Surrogate-model predictions

Task: estimate the ML-estimated HSE06 result for Pt in interstitial configuration carrying total charge 0 in fluorite CaF2.
Answer: hopping barrier for long-range diffusion 1.01 eV

Task: estimate the surrogate HSE06 result for Zr_Zn–V_Zn pair, q = 0 in zinc-blende ZnS.
Answer: migration barrier 1.62 eV

Task: estimate the estimated HSE06 result for Sr at an In site paired with Zr in place of one In atom in bixbyite In2O3 (Ia-3).
Answer: binding energy of the neutral pair 2.54 eV

Q: What does ML-estimated HSE06 give for arsenic at a silicon site paired with substitutional magnesium on the carbon sublattice in 4H-SiC (P63mc)?
A: The defect-pair binding energy for As_Si(+1) + Mg_C(0) → As_Si–Mg_C(+1) is 1.1 eV.

Q: What does estimated HSE06 give for the nearest-neighbour pair of interstitial Cl and Cl at an interstitial site in zinc-blende GaP (remark: shallow levels aren't counted)?
A: The ε(+2/0) − E_V is 0.71 eV.

Task: estimate the ML-predicted HSE06 result for diffusing As interstitials with charge +3 in ZnTe (F-43m) (zinc-blende).
Answer: energy barrier for diffusion (excluding formation) 1.16 eV

Q: What does estimated HSE06 give for C on Al's site next to F on O's site in θ-Al2O3 (remark: shallow levels aren't counted)?
A: The thermodynamic charge transition level (+1/0) from the valence band is 4 eV.

Q: What does surrogate HSE06 give for the O_N substitutional defect directly beside the Hf_Ga substitutional defect in wurtzite GaN?
A: The binding energy (attraction positive) for Hf_Ga(+1) + O_N(+1) → Hf_Ga–O_N(+2) is -0.52 eV.